Formula & Theory & Remark & W$_{sep}$ [J/m2] \\
\hline
trigonal IrGe$_4$(10-10) with a tetragonal pentamolybdenum trisilicide (110) overlayer & ML-r2SCAN+rVV10 & this method failed a lab check & 3.36 \\
tetragonal zirconium dihydride (101) with a tetragonal TiAlN$_2$(110) [rock salt (100)] overlayer & ML-r2SCAN+rVV10 & this method failed a lab check & 1.93 \\
cementite-type Cr$_3$C(010) with a tetragonal dinickel boride (110) overlayer & ML-r2SCAN+rVV10 & this method failed a lab check & 5.75 \\
hexagonal boron nitride (0001) with a cubic LaMg$_2$(100) overlayer & ML-r2SCAN+rVV10 & this method failed a lab check & 0.31 \\